These calculated values have been blurred a little, so none is exact

Compound	Space group	System	Method	Remark	Result
rhombohedral perovskite LaAlO3	-	nearest-neighbour pair of the H_i defect and a vacancy on the La sublattice	approximate HSE06	the host may rearrange around v_La–H_i(+1)	defect-pair binding energy for v_La(0) + H_i(+1) → v_La–H_i(+1) 1.63 eV
CuAu-I ordered InGaAs2	P-4m2	complex of Si at a site normally held by In and Be occupying one Ga site at nearest-neighbour separation, an ordered alloy	approximate HSE06	-	binding energy for E_F pinned at mid-gap 0.19 eV
2H-WSe2	P63/mmc	Cl on Se's site next to O on Se's site	approximate HSE06	-	binding energy at E_F = mid-gap 0.08 eV
β-Ga2O3	-	single Li atom replacing Ga immediately neighbouring Li occupying one Ga site	approximate HSE06	the host may rearrange around Li_Ga–Li_Ga(+2)	binding energy of the complex formed via Li_Ga(+1) + Li_Ga(+1) → Li_Ga–Li_Ga(+2) 1.5 eV
o-HfO2	Pca21	one H atom in an interstitial position next to a single Ti atom replacing Hf	approximate HSE06	-	binding energy (positive if they attract) (Ti_Hf(0) + H_i(+1) → Ti_Hf–H_i(+1)) 0.15 eV
c-Si	-	one Ge atom in place of a host Si atom immediately neighbouring the Cl_i defect	approximate HSE06	-	complex binding energy with E_F at mid-gap -0.21 eV
wurtzite AlN	-	first-neighbour pair formed by Zn on the Al sublattice and Be on the Al sublattice	approximate HSE06	-	pair binding energy for a Fermi level at the valence band's top 0.41 eV
bixbyite In2O3	-	vacancy on the In sublattice as a nearest neighbour of substitutional W on the In site	approximate HSE06	the host may rearrange around W_In–v_In(+3); v_In(+2) can rearrange into a lower defect; the host may rearrange around v_In(+2)	equilibrium binding energy at the host's own trapped hole's level 0.19 eV
zinc-blende GaAs	-	nearest-neighbor pair of zinc in place of one gallium atom and a C_As substitution	approximate HSE06	-	fixed-charge binding energy for C_As(-1) + Zn_Ga(-1) → C_As–Zn_Ga(-2) -0.38 eV
wurtzite GaN	-	sulfur on the nitrogen site beside a lithium atom occupying a gallium site	approximate HSE06	-	binding energy (attraction positive) for Li_Ga(-1) + S_N(+1) → Li_Ga–S_N(0) 1.21 eV
monoclinic ZrO2	-	Y at a site normally held by Zr directly beside the F_i defect	approximate HSE06	Y_Zr–F_i(0) can rearrange into a lower defect; the host may rearrange around Y_Zr–F_i(0); Y_Zr–F_i can rearrange into a lower defect; the host may rearrange around F_i(0); F_i can rearrange into a lower defect	neutral complex dissociation energy 2.03 eV
4H-SiC	-	nearest-neighbour configuration of a single O interstitial and Be on the Si sublattice	approximate HSE06	Be_Si–O_i can rearrange into a lower defect	E_B (neutral) 2.47 eV